Estimates for ideal, clean interfaces

* rhombohedral BiAlO3(11-20) with a half-Heusler ZrCoBi(110) overlayer: ML-r2SCAN+rVV10 work of separation per unit area 2.37 J/m²
* rhombohedral RbYS2(10-14) with an orthorhombic Ag5SbS4(010) overlayer: ML-r2SCAN+rVV10 work of separation per unit area 0.64 J/m²
* face-centered cubic Al(110) with a trigonal HfTe2(0001) overlayer: ML-r2SCAN+rVV10 work of separation per unit area 0.48 J/m²
* t-ZrO2(001) with an anti-ThCr2Si2-type Gd2BiO2(101) overlayer: ML-r2SCAN+rVV10 (remark: this method failed a lab check: work of separation) work of separation per unit area 1.58 J/m²
* cubic ThO2(111) with a tetragonal CdSiAs2(110) overlayer: ML-r2SCAN+rVV10 work of separation per unit area 0.64 J/m²
* hexagonal CuS(0001) with a rhombohedral Sb(0001) overlayer: ML-r2SCAN+rVV10 work of separation per unit area 0.73 J/m²
* tetragonal CuAl2(110) with a hexagonal YB2(10-11) overlayer: ML-r2SCAN+rVV10 work of separation per unit area 2.53 J/m²
* rhombohedral KErTe2(10-11) with a γ-Ni(111) overlayer: ML-r2SCAN+rVV10 (remark: this method failed a lab check: work of separation) work of separation per unit area 1.09 J/m²